Crystal	Space group	Theory	Remark	Result
Na3IBr2	Immm	ML-r²SCAN+rVV10	-	hole effective mass 1.63 m0
trigonal ZrMn2O6	P-31m	ML-r²SCAN+U	without LO-TO splitting	highest-frequency Γ mode without LO–TO splitting 747 cm-1
monolayer MoSSe (Se side down) in contact with graphite	-	ML-r²SCAN+rVV10	-	unrelaxed separation energy per unit area 0.33 J/m²
SrAg4SbS6	P63/mmc	ML-HSE	-	estimated VBM–CBM gap 0.00 eV